Surrogate-model predictions

ML-r²SCAN+rVV10 run on Fm-3m SrF2(110) on Pnma SrZrO3(001) finished: work of separation = 0.93 J/m²
ML-r²SCAN+rVV10 run on Pnma CaSnO₃(010) deposited on P6₃mc InN(101̄0) finished: work of separation = 1.47 J/m²
ML-r²SCAN+rVV10 run on Fm3̄m Pd(110) deposited on P6₃/mmc GaSe(0001) (remark: this method failed a lab check: work of separation) finished: work of separation = 1.13 J/m²
ML-r²SCAN+rVV10 run on R3̄m PtCoO₂(0001) deposited on Pca2₁ ZrO₂(100) (remark: this method failed a lab check: work of separation) finished: work of separation = 2.84 J/m²
ML-r²SCAN+rVV10 run on I4/mcm Mo₂B(101) deposited on P6/mmm NbB₂(112̄0) finished: work of separation = 4.21 J/m²
ML-r²SCAN+rVV10 run on Fd3̄m ScNi₂(100) deposited on R3̄m KPrTe₂(101̄4) (remark: this method failed a lab check: work of separation) finished: work of separation = 1.56 J/m²
ML-r²SCAN+rVV10 run on Ta₂C(0001)–Ce(001) interface (remark: this method has passed no lab check, and failed one on pairs that react) finished: work of separation = 3.55 J/m²
ML-r²SCAN+rVV10 run on P-62m TaN(10-11) on Pm-3m TaIr3(110) finished: work of separation = 4.16 J/m²
ML-r²SCAN+rVV10 run on R3̄m B₁₃C₂(0001) deposited on Pm3̄m PrHg(111) finished: work of separation = 3.84 J/m²
ML-r²SCAN+rVV10 run on I4̄2d CuPN₂(101) deposited on P4₂/mnm GeO₂(100) finished: work of separation = 1.19 J/m²
ML-r²SCAN+rVV10 run on P6₃/mmc Mg(101̄0) deposited on Pnma LaAsTe(001) (remark: this method failed a lab check: work of separation) finished: work of separation = 0.92 J/m²
ML-r²SCAN+rVV10 run on Cmcm Pd3Te2(021) on Fm-3m CaF2(111) (remark: this method failed a lab check: work of separation) finished: work of separation = 0.39 J/m²